To the reader: each result here is what a machine-learned model estimates the named functional would give, not a calculation or measurement. Some random noise has been added.

Surrogate HSE06 predicts the pairwise binding energy for the O_N substitutional defect with a single Sc interstitial as its nearest neighbour in BN (F-43m) (remark: all defects neutral) to be 2.9 eV.
The predicted association energy (energy released on pairing, with all species neutral) for the nearest-neighbour pair of the Ru-on-W substitution and one W atom in an interstitial position in bulk 2H-WSe2, using surrogate HSE06, is 2.65 eV.
What does surrogate HSE06 give for the neutral complex binding energy of the Hf adatom in the first coordination shell of the Cu adatom in monolayer WS2? 0.8 eV.
For Bi occupying one O site and As on the La sublattice side by side in rhombohedral LaAlO3, surrogate HSE06 gives the pairing energy (isolated neutral defects minus neutral pair, positive if bound) as 5.9 eV.
The surrogate HSE06 value of the complex binding energy (sum of the two neutral formation energies minus that of the neutral pair) for a single P atom replacing O and the Nb interstitial in adjacent positions in the TiO2 (I41/amd) lattice is 2.8 eV.
